Machine-learning estimates, not calculations

{"compound": "MgO", "space_group": "Fm-3m", "system": "one Zn atom in place of a host Mg atom and C substituting for O on neighbouring sites", "method": "ML-estimated HSE06", "binding energy (positive if they attract) (C_O(+4) + Zn_Mg(0) → C_O–Zn_Mg(+4)) [eV]": 1.18}
{"compound": "zinc-blende InP", "system": "Be_In-Ni_i complex", "method": "estimated HSE06", "reaction energy gain for Be_In(-1) + Ni_i(+2) → Be_In–Ni_i(+1) [eV]": 1}
{"compound": "baddeleyite-type HfO2", "system": "nearest-neighbour configuration of the Cr interstitial and one Ca atom in place of a host Hf atom", "method": "estimated HSE06", "stabilization energy of the pair in Ca_Hf(-2) + Cr_i(0) → Ca_Hf–Cr_i(-2) [eV]": 0.37}
{"compound": "theta-Al2O3", "space_group": "C2/m", "system": "V_Al defect and Ta on the Al sublattice side by side", "method": "surrogate HSE06", "binding energy (positive if they attract) (Ta_Al(+2) + v_Al(-2) → Ta_Al–v_Al(0)) [eV]": 2.36}
{"compound": "4H-SiC", "system": "Ga_Si substitutional defect immediately neighbouring substitutional Te on the C site", "method": "estimated HSE06", "binding energy for Ga_Si(-1) + Te_C(0) → Ga_Si–Te_C(-1) [eV]": 0.39}
{"compound": "wurtzite GaN", "space_group": "P63mc", "system": "S at a site normally held by N in the first coordination shell of Cr at an interstitial site", "method": "estimated HSE06", "binding energy (positive if they attract) (between neutral defects) [eV]": 0.1}
{"compound": "Hf0.5Zr0.5O2 in hafnia's polar orthorhombic form, with Hf and Zr in alternate (001) planes", "system": "Ca on the Hf site next to Si at a Zr site", "method": "surrogate HSE06", "binding energy (positive if they attract) (between neutral defects) [eV]": 1.24}
{"compound": "bixbyite In2O3", "system": "interstitial H in the first coordination shell of Te on the O sublattice", "method": "estimated HSE06", "association energy for Te_O(+4) + H_i(+1) → Te_O–H_i(+5) [eV]": -0.94}